Machine-learning estimates, not calculations

{"compound": "P6/mmm TiB2(0001)/Pm-3m TiRu(100) junction", "method": "ML-r2SCAN+rVV10", "interfacial work of separation [J/m²]": 6.1}
{"compound": "I-4 Ni3P(100)/Im-3m Li(110) junction", "method": "ML-r2SCAN+rVV10", "interfacial work of separation [J/m²]": 2.4}
{"compound": "Pm-3m Ni3Si(111)/R-3m KPrO2(10-14) junction", "method": "ML-r2SCAN+rVV10", "remark": "this method failed a lab check: work of separation", "interfacial work of separation [J/m²]": 1}
{"compound": "I-43d Y2C3(100)/F-43m ZnSe(100) junction", "method": "ML-r2SCAN+rVV10", "remark": "this method failed a lab check: work of separation", "interfacial work of separation [J/m²]": 1.8}